Estimates, from a fitted model

# ML-estimated bulk modulus K [GPa]; ML-estimated formation enthalpy [eV/atom]; ML-estimated Debye temperature [kelvins]
BaY₂Ti₃O₁₀ = 139 -3.6 520
Na₀.₂₅Pb₀.₇₅Se = 41.8 -0.63 160
Ni1.57Rh0.43P = 196 -0.59 380
Fe₂.₉₈Co₆.₀₂S₈ = 92 -0.51 360
Ba₀.₈Sr₀.₂Te = 33.5 -2.0 170
CeAl₁₂ = 81 -0.19 430
CsBiNCl₃O₃ = 15.9 -1.0 140
Nb₀.₃₁Mo₀.₆₉ = 244 -0.06 380
Al₄Lu₂O₉ = 193 -3.6 630
Sr₂RhMoO₆ = 166 -2.4 410
AgNbV = 160 0.09 300
Au0.8811Rh0.0089B2 = 196 0.12 390
Co₃SiTe₆O₁₇ = 52 -1.4 300
Ni₀.₀₈Ru₀.₉₂ = 304 0.03 510
MgMoS₄ = 35.1 -0.8 260
Hf₂In₂O₇ = 202 -2.9 460
LuZn₂O₄ [C2/m, No. 12] = 148 -2.5 400
In₁₁Cu₂ = 48.7 -0.02 160
Tb₃ReO₈ = 152 -3.2 400
MnK = 12.5 0.15 160
HfZn₂O₄ = 160 -2.7 420
CaYO3 = 117 -3.4 480
NaMnH₂Ru₃O₇ [P2₁/c, No. 14] = 149 -1.3 440
Fe₂CuSe₃ = 38.3 -0.36 220
Re3As4 = 174 -0.15 350
Cr₂S = 115 -0.50 420
Pd5ZnP = 161 -0.50 300
Co₂CuC₈O₈ = 31.9 -0.67 320
V₀.₉₇Nb₀.₀₃ = 162 -0.05 370
Al10NdSe2 [Cmcm] = 72 -0.43 360
O₃PN = 16.8 -1.5 310
SnS₃ = 28.4 -0.49 240